Predictions of a model fitted to DFT.

1. Hf in P6/mmm, dilute Cr solute: ML-r2SCAN meta-GGA dissolution energy from the elemental solute 0.85 eV
2. tetragonal ScFeV6 in P4/mmm, #123: ML-r2SCAN meta-GGA intraband plasma frequency 3.32 eV
3. crystalline Os3NbN4 on amorphous Al2O3 with 7 O/nm² between them: ML-r2SCAN meta-GGA (remark: a learned potential made the glass; this method failed a lab check) effective gate work function φ_m,eff 5.86 eV
4. monoclinic Sr4HfTi3O12 in P21/c, #14, (0 1 1) facet: ML-r2SCAN meta-GGA specific surface energy 1.28 J/m^2
5. triclinic Sr3Sb4As2O18 in P-1, #2: ML-r2SCAN meta-GGA (remark: without LO-TO splitting) maximum zone-center phonon frequency (no LO-TO splitting) 816 cm^-1
6. NaScSi in P4/nmm, (001) surface: ML-DFT (PBEsol) E_vac − E_F 2.45 eV
7. crystalline ScTa on a-ZrO2, interfacial oxygen 2 nm⁻²: ML-r2SCAN meta-GGA (remark: a learned potential made the glass; this method failed a lab check) effective gate work function φ_m,eff 3.53 eV
8. YS on Si(111), with segregated Sb: ML-r²SCAN with HSE06 band edges (remark: this method failed a lab check) n-type SBH 0.44 eV